# Properties predicted by machine learning for materials that may not exist

We ran ML-r2SCAN+rVV10 on monoclinic C10H8P2N2O2Sn (C2/c, No. 15) and found that its conduction-band effective mass is 4.4 mₑ. We ran ML-r2SCAN on trigonal ClKO3S (P-3m1, No. 164) and found that its conduction-band effective mass is 0.99 mₑ. We ran ML-r2SCAN+rVV10 on monoclinic CdO4Sb2 (C2/m, No. 12) and found that its conduction-band effective mass is 0.79 mₑ. When orthorhombic Cl4InK (Pbcn, No. 60) is calculated with ML-r2SCAN+rVV10, the conduction-band effective mass is 0.71 mₑ.